Machine-learning estimates, not calculations

At the ML-estimated HSE level, the Ti(Zn)-Be(Ga) associate in indium gallium zinc oxide in P2/m, #10 (ordered alloy structure) shows a complex binding energy for n-type limit, EF = Ec (positive means attraction) of 0.85 eV. According to ML-estimated HSE, the V(Ga)-Cl(N) associate in wurtzite gallium mononitride in P63mc, #186 (remark: shallow levels aren't counted) has a (0/+1) defect level below the bottom of the conduction band of 2.19 eV. At the ML-estimated HSE level, the Mn(i)-Nb(W) associate in 2H-tungsten(IV) selenide in P63/mmc, #194 shows a complex binding energy for p-type limit, EF = Ev (positive means attraction) of 1.34 eV. At the surrogate HSE level, the Zr(Ca)-Be(Ca) associate in fluorite calcium difluoride shows a complex binding energy for Be(Ca)[-1] + Zr(Ca)[0] ⇌ (Be(Ca)–Zr(Ca))[-1] (positive means attraction) of 1.1 eV.